Machine-learning estimates, not calculations

cubic LaNi2 (111) with a hexagonal SrAg5 (0001) overlayer by ML-predicted r²SCAN+rVV10 => work of separation 1.94 J/m²